# A fitted model's guesses for materials that may not exist (not calculations)

Al$_{2}$CrO$_{4}$ [Imma, no. 74] by ML-HSE => estimated E$_{gap}$ 2.63 eV
ZnSiO$_{3}$ [P2$_{1}$, no. 4] by ML-HSE => estimated E$_{gap}$ 5.41 eV